Approximate values from a learned model for possibly hypothetical materials (not first-principles results)

elemental bismuth (#166), isolated Ge solute atom | ML-r²SCAN+rVV10 | heat of solution from its element 0.67 eV
Li2AgAsS4 (I-4), at 300 K | ML-DFT (r2SCAN) | isotopically pure lattice thermal conductivity 1.44 W/(m K)
CuAu(101) on GeO2(100) (rutile structure) | ML-r²SCAN+rVV10 (remark: this method failed a lab check) | work of separation 0.56 J/m²
Mn4Fe6O15 (C2/c) | ML-r²SCAN+U+rVV10 | predicted band gap 1.15 eV
CsF₂O₅TaW (#8) | ML-hybrid DFT (HSE06) | predicted band gap 4.14 eV
α-dibasic lead sulfate | ML-r²SCAN+rVV10 | electron effective mass 1.00 m_e
a-Bi₂O₃-WO₃-Nb₂O₅-Ta₂O₅ (molar ratio 62.5:21.4:9.8:6.3) | ML-r²SCAN+rVV10 (remark: a learned potential made the glass) | density 7.83 g/cm³
O₂₁Sr₂Ta₆Te₂ (#12) | ML-DFT (r2SCAN) (remark: without LO-TO splitting) | highest zone-center phonon 975 cm-1
F₂STe₂ (0001) (#166) | ML-r²SCAN+rVV10 | ionization potential 6.03 eV
1L PbI₂/Ta (110) | ML-r²SCAN+rVV10 with HSE06 band edges (remark: this method failed a lab check) | electron barrier 1.12 eV
Si₃N₄ (0001) (β-silicon nitride type)/AgMg (110) interface | ML-r²SCAN+rVV10 (remark: this method failed a lab check) | work of separation 1.66 J/m²
a-Bi₂O₃-WO₃ (molar ratio 44.9:55.1) | ML-r²SCAN with HSE06's shift (remark: a learned potential made the glass; this method failed a lab check) | predicted Tauc gap 3.64 eV